Machine-learning estimates, not calculations

We ran ML-HSE06 on a Zr_Al-Ga_O pair in corundum (aluminium oxide) (remark: shallow levels aren't counted) and found that its E(2+/1+) - E_VBM is 3.01 eV.
We ran surrogate HSE06 on a N_O-Mn_Zr pair in zircon-type ZrSiO4 (remark: shallow levels aren't counted) and found that its E(4+/2+) - E_VBM is 1.09 eV.
We ran estimated HSE06 on a Cr_i-Ge_C pair in cubic diamond (carbon) (remark: shallow levels aren't counted) and found that its E(1+/0) - E_VBM is 3.57 eV.
We ran ML-predicted HSE06 on a S_Si-F_C pair in 4H-silicon carbide (remark: shallow levels aren't counted) and found that its E(1+/0) - E_VBM is 2.44 eV.
We ran ML-HSE06 on a F_i-C_O pair in B4 zinc(II) oxide (remark: shallow levels aren't counted) and found that its E(0/1-) - E_VBM is 1.95 eV.
When As on Si's site next to interstitial Fe in zinc-blende SiGe (space group F-43m) (an ordered alloy) is calculated with estimated HSE06 (remark: shallow levels aren't counted), the E(2+/1+) - E_VBM is 0.14 eV.
When a Sn_Si-Cd_Si pair in β-silicon nitride (space group P63/m, hexagonal) is calculated with ML-estimated HSE06 (remark: shallow levels aren't counted), the E(1-/2-) - E_VBM is 1.78 eV.
We ran ML-predicted HSE06 on a Ge_In-Ga_O pair in bixbyite indium sesquioxide (space group Ia-3, cubic) (remark: shallow levels aren't counted) and found that its E(1+/0) - E_VBM is 1.97 eV.
We ran estimated HSE06 on a Si_Ga-Mo_Ga pair in monoclinic gallia (remark: shallow levels aren't counted) and found that its E(3+/2+) - E_VBM is 1.78 eV.
When a Si_In-Be_Zn pair in monoclinic IGZO (space group P2/m, monoclinic) (compositionally ordered alloy) is calculated with ML-predicted HSE06 (remark: shallow levels aren't counted), the E(2+/1+) - E_VBM is 0.22 eV.
We ran surrogate HSE06 on a C_i-Al_Ge pair in diamond-cubic germanium (space group Fd-3m, cubic) (remark: shallow levels aren't counted) and found that its E(0/1-) - E_VBM is 0.45 eV.
We ran ML-estimated HSE06 on a Zn_In-Ba_In pair in CuAu-I ordered In0.5Ga0.5As (compositionally ordered alloy) (remark: shallow levels aren't counted) and found that its E(1-/2-) - E_VBM is 0.44 eV.